Formula; Functional; Remark; per-atom formation energy [eV per atom]
amorphous S-As-Sb (21 at.% As and 15 at.% Sb, balance S); ML-r²SCAN+D3; a learned potential made the glass; -0.10
amorphous Ge32Se52Sb16; ML-r²SCAN+D3; a learned potential made the glass; -0.15